Machine-learning estimates, not calculations

ZrO2 [P21/c], Zn_Zr-V_Zr pair in the -6 charge state, monoclinic; surrogate r2SCAN; migration barrier: 2.1 eV
hafnon (HfSiO4), nearest-neighbor pair of substitutional B on the Si sublattice and an Al atom occupying a Si site; ML-predicted HSE06; neutral-state association energy: 1.1 eV
anatase TiO2 [I41/amd], one As atom in place of a host O atom and the H_i defect side by side; ML-predicted HSE06 (remark: shallow levels aren't counted); thermodynamic charge transition level (+6/+4) from the valence band: 2.25 eV
β-Si3N4, nearest-neighbor pair of a Be atom at an interstitial site and O in place of one N atom; ML-HSE06; binding energy of the pair in charge state +1: 1.49 eV
monoclinic HfO2 [P21/c], In on Hf's site next to interstitial Mn; ML-predicted HSE06 (remark: shallow levels aren't counted); transition level below conduction band (+3/+2): 3.95 eV
3C-SiC, complex of a Be_C substitution and Ga on the C site; estimated HSE06 (remark: shallow levels aren't counted); (+1/0) level measured from the valence band maximum: 0.79 eV
α-quartz SiO2, C in place of one Si atom paired with Ca at a Si site; ML-HSE06 (remark: shallow levels aren't counted); +1/0 ionization level above the VBM: 1.32 eV
2H-AlN, 1NN complex of the Ca-on-Al substitution with a single Br atom replacing N; ML-predicted HSE06 (remark: shallow levels aren't counted); energy of the +1/-1 transition above the valence band top: 4.84 eV
tetragonal rutile SnO2, single C interstitial directly beside one Ti atom in place of a host Sn atom; surrogate HSE06 (remark: shallow levels aren't counted); transition level below conduction band (+2/0): 0.27 eV
bulk 2H-MoS2, complex of a K interstitial and an O interstitial; estimated HSE06; Fermi-level-dependent binding energy at the valence band's top: 0.24 eV
α-Al2O3, W_Al substitutional defect next to a single N atom replacing O; ML-predicted HSE06 (remark: shallow levels aren't counted); ε(-2/-3) referenced to the valence band edge: 7.96 eV
beta-Ga2O3, C_Ga-Ca_Ga pair; estimated HSE06 (remark: shallow levels aren't counted); transition level above valence band (+2/+1): 0.37 eV
zinc-blende GaAs, complex of a fluorine atom occupying an arsenic site and a Mn_i interstitial; ML-estimated HSE06; binding energy (positive if they attract) (F_As(+2) + Mn_i(+1) → F_As–Mn_i(+3)): -0.06 eV
InP [F-43m], He_int with charge 0, zinc-blende; ML-HSE06; migration barrier: 0.81 eV
crystalline InGaZnO4, with Ga and Zn ordered in rows, B in place of one In atom next to a vacancy on the O site; surrogate HSE06 (remark: shallow levels aren't counted); transition level above valence band (+2/0): 2.89 eV
HfZrO4 [Pc], first-neighbour pair formed by the K interstitial and the Fe-on-Zr substitution, an ordered alloy; ML-predicted HSE06; binding energy (positive if they attract) (Fe_Zr(+1) + K_i(+1) → Fe_Zr–K_i(+2)): 0.2 eV